ML-r²SCAN gives AlZn3V12 (Pmmm) an incompressibility K of 138 GPa.